Machine-learning estimates, not calculations

formula  symmetry  case  functional  remark  result
β-Si3N4  P63/m  B on Si's site next to Nb on Si's site  ML-HSE06  -  pairing energy (energy released on pairing) for (B_{Si}-Nb_{Si})^-2 formed from B_{Si}^-1 + Nb_{Si}^-1 -0.15 eV
3C-SiC  -  Ca–vacancy defect pair (Ca_{C}–Va_{C})  ML-HSE06  shallow levels aren't counted  donor level (+1/0) above Ev 1.25 eV